compound; symmetry; case; theory; activation energy for migration [eV]
NbSi2; P6222; Si migration by the vacancy mechanism, path: the easiest; ML-HSE06 on a learned potential's paths; 0.45
hexagonal AlScBa2O5; #194; oxygen vacancy (V_O) diffusion, ion charge: -2, path: the easiest; ML-r2SCAN on a learned potential's paths; 0.59
GaInSb2; I-42d; In migration by the vacancy mechanism, charge: 3, path: the easiest; ML-r2SCAN on a learned potential's paths; 1.59
rhombohedral Fe5In2As5O18; #166; indium vacancy (V_In) diffusion, ion charge: 2, path: the easiest; ML-r2SCAN on a learned potential's paths; 1.76
triclinic VZn4S5; #1; zinc vacancy (Vac_Zn) diffusion, ion charge: 1, path: the easiest; ML-HSE06 on a learned potential's paths; 1.00
Fe2AlO; P63/mmc; O migration by the interstitial mechanism, path: the easiest; ML-r2SCAN on a learned potential's paths; 1.10
monoclinic Ta2SnZn2O8; #15; Zn_i diffusion, ion charge: 2, path: the easiest; ML-HSE06 on a learned potential's paths; 0.74
monoclinic CrPbSeO6; #5; Cr_i diffusion, ion charge: 2, path: the easiest; ML-r2SCAN on a learned potential's paths; 1.13